# Predictions of a model fitted to DFT for known or invented materials (not calculations)

When non-crystalline In29.5Sn3.9Zn3.1Si2.8O60.7 is calculated with ML-r2SCAN+rVV10 (remark: a learned potential made the glass), the formation energy is -1.9 eV/atom.
When the (110) surface of BiGaPt2Zr2 in I-42d is calculated with ML-r2SCAN, the IP is 4.1 eV.
When non-crystalline germanium-tellurium-selenium (12 at.% Ge, 57 at.% Te and 31 at.% Se) is calculated with ML-r2SCAN+rVV10 (remark: a learned potential made the glass), the ρ is 5.2 g/cm3.
When amorphous SiO2/HfO2 with an oxide layer of 75% Ra and 25% Ti is calculated with ML-r2SCAN (remark: a learned potential made the glass; this method failed a lab check; the HfO2 is largely crystalline), the gate threshold voltage shift is -0.93 V.